VB2 (10-12) deposited on Cu2ZnSnS4 (100) by ML-r2SCAN+rVV10 (remark: this method failed a lab check) → work of separation 2.6 J/m²